* La3O3Ir (space group R-3): ML-r²SCAN conduction-band effective mass 1.2 mₑ
* KAg2RhF6 (space group R-3): ML-r2SCAN+rVV10 conduction-band effective mass 0.8 mₑ
* LiScF4 (space group I41/a): ML-r²SCAN conduction-band effective mass 19 mₑ
* Cs2LiSrBr5 (space group P4/mcc): ML-r2SCAN+rVV10 conduction-band effective mass 0.4 mₑ